Rough figures, taken from calculations and perturbed at random.

The short answer is that the approximate r2SCAN+rVV10 with HSE06 band edges valence band offset (GeTe relative to SrHfO3) for the rhombohedral GeTe(11-20)/SrHfO3(010) heterojunction is 3.61 eV.
In the case of the CdTe(100)/RuTe2(100) heterojunction, the valence band offset (CdTe relative to RuTe2) from approximate r2SCAN+rVV10 with HSE06 band edges is about 0.79 eV.
Our approximate r2SCAN+rVV10 with HSE06 band edges estimate of the valence band offset (CaMg2As2 relative to La2Zr2O7) for the CaMg2As2(0001)/La2Zr2O7(110) heterojunction is 3.44 eV.
For a system consisting of the Te2SO7(010)/hexagonal CdSe(10-10) heterojunction, the approximate r2SCAN+rVV10 with HSE06 band edges valence band offset (Te2SO7 relative to CdSe) is -3.4 eV.
What does approximate r2SCAN+rVV10 with HSE06 band edges give for the valence band offset (PtAs2 relative to PbTiO3) of the PtAs2(100)/tetragonal PbTiO3(210) heterojunction? about 1.34 eV.
With the approximate r2SCAN+rVV10 with HSE06 band edges functional, the valence band offset (ZrGeO4 relative to MgSb2O6) for I41/a ZrGeO4(001) on P42/mnm MgSb2O6(100) works out to about 0.03 eV.
The valence band offset (SiO2 relative to Mg2PN3) for the trigonal SiO2(10-10)/Mg2PN3(100) heterojunction, according to approximate r2SCAN+rVV10 with HSE06 band edges, is -3.2 eV.
Modelling the BiFeO3(11-20)/SrHfO3(001) heterojunction with approximate r2SCAN+rVV10 with HSE06 band edges, one finds that the valence band offset (BiFeO3 relative to SrHfO3) is 0.52 eV.
The predicted valence band offset (Bi2In4S9 relative to KLaO2) for P21/m Bi2In4S9(001) on R-3m KLaO2(10-14), using approximate r2SCAN+rVV10 with HSE06 band edges, is 0.8 eV.
Result for the Ba2NF(10-14)/ScF3(100) heterojunction, approximate r2SCAN+rVV10 with HSE06 band edges level, valence band offset (Ba2NF relative to ScF3): 5.7 eV.
Estimated valence band offset (HfSiO4 relative to GaO2H) for the HfSiO4(110)/GaO2H(100) heterojunction (approximate r2SCAN+rVV10 with HSE06 band edges): -0.19 eV.
Here the valence band offset (BP relative to In2O3) for the BP(100)/In2O3(100) heterojunction is given by approximate r2SCAN+rVV10 with HSE06 band edges as about 2.75 eV.
If you need the valence band offset (AlAs relative to Ga2O3) for the AlAs(110)/monoclinic Ga2O3(100) heterojunction, approximate r2SCAN+rVV10 with HSE06 band edges gives about 2.2 eV.
The approximate r2SCAN+rVV10 with HSE06 band edges data give the valence band offset (LaP relative to GaSb) for the LaP(100)/GaSb(100) heterojunction as about -1.10 eV.
